## Pb(111) on Ti-ended Ti3AlC2(0001) (312 MAX structure)
ML-r2SCAN+rVV10 results
remark: this method failed a lab check
interfacial cleavage energy: 2.74 J/m^2

## Pt(001) coating on brookite-structured TiO<sub>2</sub>(001)
ML-r2SCAN+rVV10 results
remark: this method failed a lab check
interfacial cleavage energy: 1.30 J/m^2

## Al<sub>3</sub>Sc(111) coating on VC(001)
ML-r2SCAN+rVV10 results
remark: this method failed a lab check
interfacial cleavage energy: 2.09 J/m^2

## RuAl(110) coating on OsB<sub>2</sub>(110)
ML-r2SCAN+rVV10 results
remark: this method failed a lab check
interfacial cleavage energy: 4.29 J/m^2

## Cu<sub>3</sub>Au(111) coating on Al-terminated Ti<sub>2</sub>AlC(0001)
ML-r2SCAN+rVV10 results
remark: this method failed a lab check
interfacial cleavage energy: 3.07 J/m^2

## Re(0001) coating on CuAlO<sub>2</sub>(01−12)
ML-r2SCAN+rVV10 results
remark: this method failed a lab check
interfacial cleavage energy: 1.62 J/m^2

## La(001) coating on KBr(001)
ML-r2SCAN+rVV10 results
remark: this method failed a lab check
interfacial cleavage energy: 0.39 J/m^2

## Ti(0001) coating on Ni<sub>2</sub>B(101)
ML-r2SCAN+rVV10 results
remark: this method failed a lab check
interfacial cleavage energy: 5.36 J/m^2